Machine-learning estimates, not calculations

HfZrO4 (space group Pc, no. 7), Fe substituting for Hf complexed with Sr substituting for Zr (FeHf–SrZr), atomically ordered alloy by estimated hybrid DFT (HSE06) → binding energy (positive if they attract) (Fe_Hf(-1) + Sr_Zr(0) → Fe_Hf–Sr_Zr(-1)) 0.84 eV
alpha-Al2O3 (space group R-3c), B on Al's site next to Li on Al's site by surrogate hybrid DFT (HSE06) → binding energy (positive if they attract) (Fermi level at the valence band's top) 0.21 eV
c-Si, substitutional Au complexed with substitutional Zn (AuSi–ZnSi) by ML-estimated hybrid DFT (HSE06) → binding energy (positive if they attract) (Au_Si(0) + Zn_Si(0) → Au_Si–Zn_Si(0)) 1.68 eV
alpha-quartz GeO2 (space group P3121), Lu on Ge's site next to Na on Ge's site by ML-hybrid DFT (HSE06) → binding energy (positive if they attract) (Lu_Ge(-1) + Na_Ge(-1) → Lu_Ge–Na_Ge(-2)) 0.82 eV
monoclinic HfO2 (space group P21/c, no. 14), Li substituting for Hf complexed with Si substituting for Hf (LiHf–SiHf) by ML-predicted hybrid DFT (HSE06) → binding energy (positive if they attract) (Li_Hf(-1) + Si_Hf(0) → Li_Hf–Si_Hf(-1)) 1.26 eV
zinc-blende GaP (space group F-43m), Mg on Ga's site next to interstitial F by surrogate hybrid DFT (HSE06) → binding energy (positive if they attract) (Mg_Ga(-1) + F_i(-1) → Mg_Ga–F_i(-2)) -0.01 eV
alpha-quartz SiO2 (space group P3221), Zn on Si's site next to interstitial O by surrogate hybrid DFT (HSE06) → binding energy (positive if they attract) (Zn_Si(0) + O_i(0) → Zn_Si–O_i(0)) 2.23 eV
periclase (MgO), La substituting for Mg complexed with the Cr interstitial (La_Mg–Cr_i) by surrogate hybrid DFT (HSE06) → binding energy (positive if they attract) (La_Mg(+1) + Cr_i(+2) → La_Mg–Cr_i(+3)) -0.81 eV
CuAu-I ordered InGaAs2 (space group P-4m2), Sr on Ga's site next to interstitial vanadium (V, which isn't a vacancy), an ordered alloy by surrogate hybrid DFT (HSE06) → binding energy (positive if they attract) (Fermi level at the valence band's top) 1.05 eV
Cu2O (space group Pn-3m, no. 224), Cd substituting for Cu complexed with a vacant O site (CdCu–VO) by ML-hybrid DFT (HSE06) → binding energy (positive if they attract) (between neutral defects) 0.58 eV
Si2N2O (space group Cmc21), B on Si's site next to Na on Si's site by surrogate hybrid DFT (HSE06) → binding energy (positive if they attract) (B_Si(-1) + Na_Si(0) → B_Si–Na_Si(-1)) 1.32 eV
zinc-blende InP (space group F-43m, no. 216), Mg substituting for In complexed with the N interstitial (Mg_In–N_i) by ML-estimated hybrid DFT (HSE06) → binding energy (positive if they attract) (Fermi level at mid-gap) 0.74 eV